These calculated values have been blurred a little, so none is exact

Compound  Symmetry  System  Method  Migration barrier height along [1 0 0] [eV]
HfO2  Pca21  Si migration by the vacancy mechanism, polar orthorhombic, on Hf's site, paired with a vacancy of Hf, charge -4  approximate DFT (r2SCAN)  3.39